ML-r²SCAN+U and HSE06 predicts that monoclinic ZnNb2K2Ge3O13 [Pm, No. 6] has a static relative permittivity of 13.

ML-r²SCAN+rVV10 gives WMo3Te4Se4 [P3m1] an electron band mass of 0.6 m0.